Estimates from a network trained on simulations for possibly hypothetical materials.

Ti2Zr2N(02-21) slab in P-3m1
functional: ML-r²SCAN
surface energy γ: 1.79 J/m2

Fr5Sr3PtBi3(010) slab in Pmn2_1
functional: ML-r²SCAN+rVV10
surface energy γ: 0.29 J/m2

Tc3GaNb2Zn3 in Pmmn, (130) surface
functional: ML-r²SCAN
surface energy γ: 2.13 J/m2

BaCa3Ni4(SO4)8 in C2, (10-1) surface
functional: ML-r²SCAN+U
surface energy γ: 0.54 J/m2

Mg2HfGeP4 in Pc, (100) surface
functional: ML-r²SCAN+rVV10
surface energy γ: 0.84 J/m2

Rh11VO18(3-2-12) slab in P-3
functional: ML-r²SCAN+U+rVV10
surface energy γ: 1.94 J/m2

Y6AlS4(010) slab in Cmcm
functional: ML-r²SCAN
surface energy γ: 1.01 J/m2

Co3Zn(111) slab in Pm-3m
functional: ML-r²SCAN
surface energy γ: 1.92 J/m2

HfZr14Ta(113) slab in Amm2
functional: ML-r²SCAN
surface energy γ: 1.82 J/m2

Ca2Sb16Ga(21-31) slab in R3m
functional: ML-r²SCAN
surface energy γ: 0.35 J/m2

Ti6P2O(021) slab in C2/m
functional: ML-r²SCAN
surface energy γ: 2.12 J/m2

CsKZrTe3 in Pbcm, (110) surface
functional: ML-r²SCAN
surface energy γ: 0.19 J/m2

Cs6Ba2Pd(0001) slab in P-3m1
functional: ML-r²SCAN+rVV10
surface energy γ: 0.12 J/m2

Li3Tl3Sn10(0001) slab in P-6m2
functional: ML-r²SCAN
surface energy γ: 0.30 J/m2

Pt8Ag in P-31m, (0001) surface
functional: ML-r²SCAN
surface energy γ: 1.47 J/m2

Rb2TeS(001) slab in Fmmm
functional: ML-r²SCAN+rVV10
surface energy γ: 0.26 J/m2

La8Sb2Pt3Se(10-11) slab in P-6m2
functional: ML-GGA-PBEsol
surface energy γ: 0.89 J/m2

PdCu3Zn in C2/m, (001) surface
functional: ML-GGA-PBEsol
surface energy γ: 1.57 J/m2

CuIn3(001) slab in I4/mmm
functional: ML-r²SCAN
surface energy γ: 0.43 J/m2

BaMgB15Sb3(010) slab in P-1
functional: ML-r²SCAN
surface energy γ: 1.43 J/m2

calcium cyanamide(10-11) slab in P6_3/mmc
functional: ML-r²SCAN
surface energy γ: 0.76 J/m2

In2CoSb4(112) slab in P-4m2
functional: ML-r²SCAN+rVV10
surface energy γ: 0.63 J/m2

CsRbGeO2S in C2/m, (001) surface
functional: ML-r²SCAN
surface energy γ: 0.18 J/m2

Hf2ZrRh(101) slab in P4/mmm
functional: ML-r²SCAN+D4
surface energy γ: 2.05 J/m2

Cu3TePdSe3O12(100) slab in Pnma
functional: ML-r²SCAN
surface energy γ: 0.39 J/m2

TlAg2IrBr8(001) slab in P2/m
functional: ML-r²SCAN+rVV10
surface energy γ: 0.18 J/m2

BaPtSb in P213, (100) surface
functional: ML-r²SCAN
surface energy γ: 0.63 J/m2

Y7GaNb8O32 in P1, (102) surface
functional: ML-r²SCAN
surface energy γ: 1.10 J/m2

LiIn2(10-12) slab in P6_3/mmc
functional: ML-r²SCAN
surface energy γ: 0.47 J/m2

Ba7Mg8H30(131) slab in Amm2
functional: ML-r²SCAN
surface energy γ: 0.57 J/m2

Pd2AuTe4 in C2/m, (001) surface
functional: ML-r²SCAN+rVV10
surface energy γ: 0.46 J/m2

Cd2TeS(11-20) slab in P3m1
functional: ML-r²SCAN+rVV10
surface energy γ: 0.35 J/m2